Properties predicted by machine learning for known or invented materials (not simulated directly).

When a Ge(O) center in orthorhombic Ge3MnO8 [Immm] is calculated with ML-r2SCAN with HSE06 band edges (remark: further charges may be stable), the trap level Et − Ev (+/0) is 2.16 eV.
When a Sn(Ga) center in orthorhombic GaO3Y [Pnma] is calculated with ML-r2SCAN with HSE06 band edges (remark: further charges may be stable), the trap level Et − Ev (+/0) is 5.43 eV.
When Au on Br's site in C26H24Br2CuN4O8 [P-1] is calculated with ML-DD-RSH-CAM (remark: further charges may be stable), the trap level Et − Ev (+/0) is 1.96 eV.
When V on Cu's site in CuAlTe2 [I-42d] is calculated with ML-r2SCAN+rVV10 with HSE06 band edges (remark: further charges may be stable), the trap level Et − Ev (+/0) is 1.25 eV.
When interstitial O in Sr3(AsO4)2 [P21/c] is calculated with ML-HSE06 hybrid DFT (remark: further charges may be stable), the trap level Et − Ev (+/0) is 1.39 eV.
We ran ML-r2SCAN+rVV10 with HSE06 band edges on Br on Se's site in BiSe2 [C2/m] (remark: further charges may be stable) and found that its trap level Et − Ev (+/0) is 1.06 eV.
We ran ML-HSE06 hybrid DFT on S on Ge's site in GeSiS4 [I-4] (remark: further charges may be stable) and found that its trap level Et − Ev (+/0) is 1.25 eV.
We ran ML-HSE06 hybrid DFT on a Mg(Ge) center in monoclinic ordered Ge0.3125Si0.6875 [Cm] (remark: further charges may be stable) and found that its trap level Et − Ev (+/0) is 0.01 eV.
When F on O's site in V2O3(SeO4)2 [C2/c] is calculated with ML-HSE06 hybrid DFT (remark: further charges may be stable), the trap level Et − Ev (+/0) is 2.02 eV.
We ran ML-r2SCAN with HSE06 band edges on a Eu(i) center in monoclinic As2EuO6 [C2/m] (remark: further charges may be stable) and found that its trap level Et − Ev (+/0) is 1.87 eV.
When an Al(Zn) center in tetragonal BeGe2N4Zn [I-4] is calculated with ML-r2SCAN with HSE06 band edges (remark: further charges may be stable), the trap level Et − Ev (+/0) is 3.80 eV.
We ran ML-DD-RSH-CAM on Zr on Y's site in Y2Ge3O9 [P63/m] (remark: further charges may be stable) and found that its trap level Et − Ev (+/0) is 6.68 eV.
When N on C's site in Be2C [Fm-3m] is calculated with ML-DD-RSH-CAM (remark: further charges may be stable), the trap level Et − Ev (+/0) is 2.06 eV.
We ran ML-DD-RSH-CAM on N vacancy in NdYB2N4 [C2] (remark: further charges may be stable; 4f levels left out) and found that its trap level Et − Ev (+/0) is 3.30 eV.
We ran ML-r2SCAN+rVV10 with HSE06 band edges on a Cr(Be) center in hexagonal BeCrDy3S7 [P63] (remark: further charges may be stable; 4f levels left out) and found that its trap level Et − Ev (+/0) is 1.55 eV.
When a N(i) center in orthorhombic ordered In0.25Al0.75N [Pmn21] is calculated with ML-r2SCAN with HSE06 band edges (remark: further charges may be stable), the trap level Et − Ev (+/0) is 2.02 eV.